Within ML-r2SCAN, YNiRuB2 (I-4m2, tetragonal) is found to have a ΔE_f with SOC of -0.59 eV/atom.